Estimated by a model fitted to DFT

{"formula": "2H-tungsten disulfide", "sg": "P6₃/mmc, no. 194", "case": "pair made of a titanium substitutional on tungsten and a germanium substitutional on tungsten", "xc": "surrogate HSE06", "remark": "shallow levels aren't counted", "trap depth Ec − Et (2-/-) [eV]": 0.92}
{"formula": "α-quartz germanium dioxide", "case": "pair made of a germanium vacancy defect and a sulfur substitutional on oxygen", "xc": "estimated HSE06", "remark": "shallow levels aren't counted", "trap level Et − Ev (+/2+) [eV]": 2.68}
{"formula": "rhombohedral lanthanum aluminate", "sg": "R-3c, no. 167", "case": "iodine diffusing interstitially, +1 charge state", "xc": "estimated r²SCAN", "migration barrier [eV]": 1.34}
{"formula": "wurtzite ZnO", "sg": "P63mc", "case": "Na on Zn's site next to Se on O's site", "xc": "estimated HSE06", "remark": "shallow levels aren't counted", "trap level Et − Ev (0/+) [eV]": 0.86}
{"formula": "β-silicon nitride", "case": "pair made of a lithium interstitial and a beryllium interstitial", "xc": "ML-estimated HSE06", "binding energy of the complex for Beᵢ²⁺ + Liᵢ⁺ ⇌ (Beᵢ-Liᵢ)³⁺ (positive means attraction) [eV]": -1.06}
{"formula": "zinc-blende aluminum arsenide", "sg": "F-43m, no. 216", "case": "antimony diffusing interstitially, +3 charge state", "xc": "ML-predicted HSE06", "migration barrier [eV]": 1.71}
{"formula": "zinc-blende ZnSe", "case": "pair made of a nickel interstitial and a fluorine substitutional on selenium", "xc": "ML-HSE06", "binding energy of the complex for EF at midgap (positive means attraction) [eV]": 0.43}
{"formula": "4H-silicon carbide", "sg": "P6₃mc, no. 186", "case": "pair made of a tin substitutional on carbon and a beryllium substitutional on carbon", "xc": "ML-predicted HSE06", "binding energy of the complex for neutral pair from neutral constituents (positive means attraction) [eV]": 1.93}
{"formula": "monoclinic zirconia", "sg": "P2₁/c, no. 14", "case": "pair made of a beryllium interstitial and a silicon substitutional on zirconium", "xc": "surrogate HSE06", "remark": "shallow levels aren't counted", "trap level Et − Ev (-/0) [eV]": 4.98}
{"formula": "MgO", "sg": "Fm-3m", "case": "Cl on O's site next to interstitial Ni", "xc": "ML-predicted HSE06", "remark": "shallow levels aren't counted", "trap level Et − Ev (+/2+) [eV]": 3.54}
{"formula": "wurtzite AlN", "sg": "P63mc", "case": "B on Al's site next to Mn on Al's site", "xc": "ML-HSE06", "remark": "shallow levels aren't counted", "trap level Et − Ev (+/2+) [eV]": 0.84}
{"formula": "rutile titanium dioxide", "case": "pair made of a carbon interstitial and a fluorine substitutional on oxygen", "xc": "surrogate HSE06", "remark": "shallow levels aren't counted", "trap depth Ec − Et (2-/-) [eV]": 0}
{"formula": "zinc-blende gallium arsenide", "case": "pair made of a lithium interstitial and a potassium substitutional on gallium", "xc": "estimated HSE06", "remark": "shallow levels aren't counted", "trap depth Ec − Et (-/0) [eV]": 1.08}
{"formula": "beta-Ga2O3", "sg": "C2/m", "case": "interstitial Ga next to interstitial Ga", "xc": "ML-predicted HSE06", "remark": "shallow levels aren't counted", "trap depth Ec − Et (2+/4+) [eV]": 1.1}
{"formula": "orthorhombic HfO₂ (hafnium oxide)", "sg": "Pca2₁, no. 29", "case": "pair made of a fluorine interstitial and a magnesium substitutional on hafnium", "xc": "estimated HSE06", "binding energy of the complex for neutral pair from neutral constituents (positive means attraction) [eV]": 0.56}
{"formula": "diamond cubic Si", "sg": "Fd-3m", "case": "Al on Si's site next to Au on Si's site", "xc": "ML-HSE06", "binding energy of the complex for neutral pair from neutral constituents (positive means attraction) [eV]": 1.33}
{"formula": "h-BN", "sg": "P63/mmc", "case": "Ge on B's site next to interstitial K", "xc": "ML-predicted HSE06", "binding energy of the complex for Ge(B)⁰ + Kᵢ⁺ ⇌ (Ge(B)-Kᵢ)⁺ (positive means attraction) [eV]": 0.56}
{"formula": "alpha-alumina", "sg": "R-3c, no. 167", "case": "pair made of a copper substitutional on aluminum and a bromine substitutional on oxygen", "xc": "surrogate HSE06", "binding energy of the complex for Br(O)⁺ + Cu(Al)²⁻ ⇌ (Br(O)-Cu(Al))⁻ (positive means attraction) [eV]": 1.87}
{"formula": "A-lanthanum oxide", "case": "pair made of a niobium substitutional on lanthanum and a niobium substitutional on lanthanum", "xc": "ML-estimated HSE06", "binding energy of the complex for Nb(La)²⁻ + Nb(La)²⁻ ⇌ (Nb(La)-Nb(La))⁴⁻ (positive means attraction) [eV]": 0.53}
{"formula": "bixbyite In2O3", "sg": "Ia-3", "case": "Ca on In's site next to Ca on In's site", "xc": "ML-predicted HSE06", "remark": "shallow levels aren't counted", "trap depth Ec − Et (2-/-) [eV]": 1.19}
{"formula": "cubic Cu₂O (cuprous oxide)", "sg": "Pn-3m, no. 224", "case": "pair made of an iron substitutional on copper and a fluorine substitutional on oxygen", "xc": "ML-predicted HSE06", "remark": "shallow levels aren't counted", "trap level Et − Ev (+/2+) [eV]": 0.1}
{"formula": "low quartz (silica)", "case": "pair made of a tin substitutional on silicon and a tin substitutional on silicon", "xc": "estimated HSE06", "binding energy of the complex for Sn(Si)⁰ + Sn(Si)⁰ ⇌ (Sn(Si)-Sn(Si))⁰ (positive means attraction) [eV]": -0.15}
{"formula": "CuAu-I ordered In₀.₅Ga₀.₅As", "case": "pair made of a copper interstitial and a silver substitutional on indium, atomically ordered alloy", "xc": "ML-estimated HSE06", "binding energy of the complex for Ag(In)²⁻ + Cuᵢ⁺ ⇌ (Ag(In)-Cuᵢ)⁻ (positive means attraction) [eV]": 0.82}
{"formula": "zinc-blende InP", "sg": "F-43m", "case": "Cu on In's site next to Sn on In's site", "xc": "ML-HSE06", "remark": "shallow levels aren't counted", "trap depth Ec − Et (0/+) [eV]": 1.34}